# ML estimates for materials that may not exist

With ML-r²SCAN, we obtain for Pt$_{6}$InSb (Fm-3m) a bare plasma frequency ω$_{pl}$ of 2.26 eV. Calculations on BaAl$_{3}$P (Cmcm) with ML-r²SCAN yield a bare plasma frequency ω$_{pl}$ of 3.41 eV. Calculations on NbIrAuAl (P4mm) with ML-r²SCAN yield a bare plasma frequency ω$_{pl}$ of 5.39 eV. Calculations on HoRh$_{2}$Sb$_{2}$ (C2/c) with ML-r²SCAN yield a bare plasma frequency ω$_{pl}$ of 2.73 eV.